Surrogate-model predictions

We ran ML-HSE06 with spin–orbit coupling on the GaAs/In0.125Al0.75Ga0.125P0.8125Sb0.1875 heterojunction on AlAs0.25P0.75(110) (remark: this method failed a lab check) and found that its valence band offset of GaAs with respect to In0.125Al0.75Ga0.125P0.8125Sb0.1875 is 0.45 eV. We ran ML-HSE06 with spin–orbit coupling on the In0.125Al0.8125Ga0.0625As0.125P0.875/InAlP (In fraction 0.75) heterojunction on InP(001) (remark: this method failed a lab check) and found that its valence band offset of In0.125Al0.8125Ga0.0625As0.125P0.875 with respect to In0.75Al0.25P is 0.02 eV. When In0.5625Ga0.4375As/GaAs on AlP(110) is calculated with ML-HSE06 with spin–orbit coupling (remark: this method failed a lab check), the valence band offset of In0.5625Ga0.4375As with respect to GaAs is 0.26 eV. When CdSe0.375Te0.625/Zn0.1875Cd0.8125Se0.25Te0.75 on GaSb(001) is calculated with ML-HSE06 with spin–orbit coupling (remark: this method failed a lab check), the valence band offset of CdSe0.375Te0.625 with respect to Zn0.1875Cd0.8125Se0.25Te0.75 is -0.07 eV. We ran ML-HSE06 with spin–orbit coupling on the Ge/SiGe (Ge fraction 0.0625) heterojunction on Si0.72Ge0.28(001) (remark: this method failed a lab check) and found that its valence band offset of Ge with respect to Si0.9375Ge0.0625 is 0.88 eV. We ran ML-HSE06 with spin–orbit coupling on the In0.125Al0.4375Ga0.4375N/AlGaN (Al fraction 0.0625) heterojunction on GaN(10−10) (remark: this method failed a lab check) and found that its valence band offset of In0.125Al0.4375Ga0.4375N with respect to Al0.0625Ga0.9375N is -0.13 eV. When Al0.25Ga0.75As/GaAs0.625Sb0.375 on AlP(001) is calculated with ML-HSE06 with spin–orbit coupling (remark: this method failed a lab check), the valence band offset of Al0.25Ga0.75As with respect to GaAs0.625Sb0.375 is -0.76 eV. When Al0.0625Ga0.9375As0.125Sb0.875/Al0.25Ga0.75As0.1875Sb0.8125 on GaSb(110) is calculated with ML-HSE06 with spin–orbit coupling (remark: this method failed a lab check), the valence band offset of Al0.0625Ga0.9375As0.125Sb0.875 with respect to Al0.25Ga0.75As0.1875Sb0.8125 is 0.10 eV. When In0.1875Al0.8125Sb/Al0.25Ga0.75As0.875P0.125 on In0.1875Al0.8125As0.5Sb0.5(001) is calculated with ML-HSE06 with spin–orbit coupling (remark: this method failed a lab check), the valence band offset of In0.1875Al0.8125Sb with respect to Al0.25Ga0.75As0.875P0.125 is 0.36 eV. We ran ML-HSE06 with spin–orbit coupling on the ZnTe/CdMgTe (Cd fraction 0.125) heterojunction on AlP0.3125Sb0.6875(110) (remark: this method failed a lab check) and found that its valence band offset of ZnTe with respect to Cd0.125Mg0.875Te is 0.46 eV. We ran ML-HSE06 with spin–orbit coupling on the AlSb/In0.625Al0.375As0.5625Sb0.4375 heterojunction on GaSb(110) (remark: this method failed a lab check) and found that its valence band offset of AlSb with respect to In0.625Al0.375As0.5625Sb0.4375 is 0.06 eV. When the InGaP (In fraction 0.1875)/AlGaAs (Al fraction 0.625) heterojunction on Al0.125Ga0.875As(001) is calculated with ML-HSE06 with spin–orbit coupling (remark: this method failed a lab check), the valence band offset of In0.1875Ga0.8125P with respect to Al0.625Ga0.375As is -0.01 eV.